In place of calculations or measurements, all entries below give a machine-learned model's estimate of what the named method would yield. Some random noise has been added.

Method: ML-estimated HSE06; property: defect binding energy (pair and separate parts all uncharged, positive means bound); structure: the Br_Te substitutional defect directly beside one Mo atom in an interstitial position in zinc-blende ZnTe; value: about -0.2 eV.
For the segregation energy (minimum dopant energy over interface sites minus its energy within the semiconductor) for Be at a site normally held by Si in the interfacial region of RhSi (FeSi type)/SiGe(110) (remark: an idealized interface), the ML-estimated r2SCAN value is about -1.1 eV.
The ML-estimated HSE06 functional places the binding energy (neutral pair relative to its separate neutral parts, positive if bound) for a complex of an interstitial H atom and an extra F atom between lattice sites at nearest-neighbour separation in ZnS (F-43m) at 3.4 eV.
The value we adopt for the ML-estimated HSE06 binding energy (cost of moving the two defects far apart, all species neutral) of the first-neighbour pair formed by the Li interstitial and a single Ag atom replacing Ge in GeO2 (P42/mnm) is 2.96 eV.
With ML-estimated HSE06, the defect-pair binding energy for a complex of Sb at a site normally held by Ge and vanadium substituting for Ge at nearest-neighbour separation in Ge (remark: all defects neutral) is about 0.87 eV.
Checked the ML-estimated r2SCAN best-site segregation energy for amorphous SnO2 on Si(001) with substitutional Te on the Si site at the interface (remark: an idealized interface; a learned potential made the glass) and got -1.3 eV.
ML-estimated r2SCAN | Ga occupying one Si site at an interface site in the amorphous Y0.6B0.4O1.5/Si(001) stack (remark: an idealized interface; a learned potential made the glass) | segregation energy (minimum dopant energy over interface sites minus its energy within the semiconductor) | -0.1 eV
Within the ML-estimated r2SCAN approximation, the relaxed work of separation (cost per unit area of detaching the film, with the impurity on the more favourable face) for Ag(111) on rock salt-type SrO(001) with 1.4e15 O atoms per square centimetre between them (remark: not checked against measurements) takes the value 1.0 J/m2.
Within the ML-estimated HSE06 approximation, the neutral-pair binding energy (positive when the pair is more stable than its separate neutral parts) for SiGe with the Ba_Si substitutional defect sitting right next to the In_Si substitutional defect takes the value 0.8 eV.
Next is Bi on the Si sublattice with substitutional N on the Si site as its nearest neighbour in SiGe, ordered as zinc blende (the real alloy is random) (remark: all defects neutral), where ML-estimated HSE06 puts the defect-pair binding energy at 0.9 eV.
The relaxed adhesion energy (work per area to split the interface, minimized over which surface keeps the impurity) obtained with ML-estimated r2SCAN+rVV10 for a layer of Cr(110) on a substrate of rock salt-type VC(001) with 13.0 atoms of B per square nanometre sandwiched between them (remark: this method has passed no lab check, and failed one on pairs that react) is about 1.7 J/m2.
